# Learned estimates of DFT results for known or invented materials (not calculations)

ML-r²SCAN+rVV10 with HSE06 band edges run on Ga₂V₂S₅ (No. 164), I replacing S, under the most favorable growth conditions for the defect (remark: further charges may be stable) finished: defect formation energy with EF halfway between the VBM and CBM = 1.60 eV
ML-HSE06 with spin–orbit coupling run on interface of HgₓCd₁₋ₓTe (x = 0.4375) with HgₓCd₁₋ₓTe (x = 0.625) (substrate: CdTe(001)) (remark: this method failed a lab check) finished: Ec(Hg₀.₆₂₅Cd₀.₃₇₅Te) - Ec(Hg₀.₄₃₇₅Cd₀.₅₆₂₅Te) = -0.23 eV
ML-r²SCAN run on Ca₇YTiCuBi₂S₁₄ (No. 15), calculated at 300 K finished: lattice thermal conductivity κl in the absence of isotopic disorder = 1.26 W/(m K)
ML-r²SCAN+U run on CaCoGeO₄(101) surface (No. 62) finished: ionization potential = 4.68 eV
ML-r²SCAN+D3 run on amorphous Sb14Ge8S78 (remark: a learned potential made the glass) finished: energy of formation (E_form) = -0.08 eV/atom
ML-HSE06 run on Na₂Si₃P₃ (No. 12) finished: heat of formation = -0.34 eV/atom
an ML model of the study of a defect (r²SCAN+rVV10, against HSE06's band edges, with one trapped carrier's self-interaction removed) run on AlPoI (No. 62), Ti replacing Al (remark: further charges may be stable) finished: defect formation enthalpy at mid-gap EF under the growth conditions most favourable to the defect = 1.38 eV
ML-r²SCAN+rVV10 run on La₄Cu₆MgS₁₀ (No. 2) finished: direction-averaged coefficient of linear thermal expansion (CLTE) at room temperature = 13.9 ppm/°C
ML-HSE06 run on Ca₆TiNb₂In₆Si₃O₂₈ (No. 2) finished: electronic contribution to the dielectric constant = 3.61
ML-r²SCAN+rVV10 with HSE06 band edges run on Ni (001)/Ca-terminated CaZrO₃ (010) stack finished: ΦBn = 2.06 eV
ML-r²SCAN+rVV10 run on amorphous Pb87Hf13 oxide (remark: a learned potential made the glass) finished: formation energy relative to the pure elements = -1.65 eV/atom
ML-r²SCAN+rVV10 with HSE06 band edges run on MnF₂ (110)/BaSb₂O₆ (101̄1) junction finished: Ev(MnF₂) - Ev(BaSb₂O₆) = 1.73 eV